* Co5MnNi2 (space group I4/mmm, no. 139): ML-r2SCAN interband ε2 (1.25 eV) 31